Properties predicted by machine learning for real and hypothetical materials (not first-principles results)

[ML-r2SCAN] Ca6Y2Al4O15 (space group P2/c): shear modulus = 62 GPa